Output of a DFT surrogate for materials that may not exist (not simulated directly):

Calculations on vacancy-mediated silver self-diffusion in silver tetrathiophosphate (Ag3PS4) (space group Pmn2_1) (ion charge: 1, path: the easiest) with ML-r2SCAN on a learned potential's paths yield a migration barrier of 0.28 eV.
With ML-r²SCAN, we obtain for amorphous 47.1Ga2O3·52.9ZnO (remark: a learned potential made the glass) a static dielectric constant of 11.7.